Neural-network predictions for possibly hypothetical materials:

Ti3Sr4O10 (I4/mmm) by ML-GW (G0W0 from r2SCAN) -> estimated Eg 3.69 eV
Ti4CaSe8 (F-43m) by ML-r²SCAN -> formation enthalpy -1.40 eV per atom
ZnYAsO (P4/nmm), C_{As} defect, optimal growth conditions for forming the defect by ML-r2SCAN with HSE06 band edges (remark: further charges may be stable) -> defect formation energy with EF halfway between the VBM and CBM 2.45 eV
BiY3N2 (I4/mmm), (001) slab by ML-r²SCAN -> E_surf 0.51 J m⁻²
CuPd(110) deposited on C-ended WC(0001) by ML-r2SCAN+rVV10 (remark: this method failed a lab check) -> work of separation 4.64 J m⁻²
CoIn2GeO6 (R3) by ML-r2SCAN+U (remark: without LO-TO splitting) -> highest optical phonon frequency at Γ 663 cm^-1
SnRuMn2 (Pmmn) by ML-r²SCAN -> plasma frequency 2.76 eV
Ga4FeCuO8 (P-1), migration of the Cu interstitial, ion charge: 3, path: the easiest by ML-r2SCAN+U on a learned potential's paths -> activation energy for migration 0.18 eV